# Estimates from a network trained on simulations for materials that may not exist (not first-principles results)

face-centered cubic Rh(110) on top of trigonal CaO2H2(0001)
functional: ML-r2SCAN+rVV10 with HSE06 band edges
remark: this method failed a lab check
electron barrier: 2.53 eV

K(110) on BaWO4(001)
functional: ML-r2SCAN+rVV10
remark: this method failed a lab check
work of separation: 0.30 J/m²

Ga2VSbSe2S4(010) slab in P-1
functional: ML-r2SCAN+rVV10
surface energy: 0.30 J/m2

SbAl3O6 in P63
functional: ML-HSE06
predicted band gap: 4.96 eV